Machine-learning estimates, not calculations

Q: What does surrogate r2SCAN+rVV10 give for the SiC(110) (F-43m)/HfS$_3$(001) interface?
A: The ideal work of separation is 0.79 J/m^2.

Task: estimate the surrogate r2SCAN+rVV10 result for the Ni$_2$Si(101)/Al(100) interface.
Answer: ideal work of separation 3.27 J/m^2

Task: estimate the surrogate r2SCAN+rVV10 result for the Li(111)/SiC(110) (F-43m) interface (remark: this method failed a lab check: work of separation).
Answer: ideal work of separation 2.8 J/m^2

Q: What does surrogate r2SCAN+rVV10 give for the FeAs$_2$(010)/NaMgF$_3$(010) interface?
A: The ideal work of separation is 0.46 J/m^2.